Surrogate-model predictions

surrogate HSE06 gives K on the Hf sublattice and C occupying one Hf site side by side in monoclinic HfO2 a pair binding energy (C_Hf(-4) + K_Hf(-3) → C_Hf–K_Hf(-7)) of -1.09 eV.